ML-r2SCAN, without spin-orbit coupling, over all directions gives AcPdTeO6 (P-31c) an electron effective mass of 5.5 electron masses.